Surrogate-model predictions

K2Pt (111)/hexagonal BN (0001)
functional: ML-estimated r2SCAN+rVV10
work of separation: 0.31 J/m²